triclinic SmHoCu4O10 (space group P-1); ML-r2SCAN+U (remark: 4f moments left out); energy by which FM order is favored over the best competing order: -7 meV per magnetic atom
SrPd5(10-10) [P6/mmm]/CoGe2(110) [Cmce] junction; ML-r2SCAN+rVV10; contact potential difference Φ(SrPd5) − Φ(CoGe2): 0.6 eV
monoclinic HCrTiS4 (space group P2); ML-r²SCAN; energy offset ΔE to the next same-spin valence band: 0.06 eV
BGdO4 (space group P21/c); ML-r2SCAN+U; spin-wave bandwidth: 1.0 meV
tetragonal Rb15I12Br2Cl (space group P4/n); ML-r2SCAN+rVV10; predicted E_gap with SO coupling: 4.1 eV
trigonal Cs2Ce2PoS3 (space group P3m1); ML-r2SCAN+rVV10; in-plane (ab) electron effective mass: 1.6 m_e
(010) orthorhombic Mg3SrS4 surface (space group Pmn21); ML-r2SCAN+rVV10; directionally averaged tensile surface stress: 0.1 N/m
monoclinic La5Se7 (space group C2/m); ML-r2SCAN+rVV10; unscreened Drude plasma energy: 1.7 eV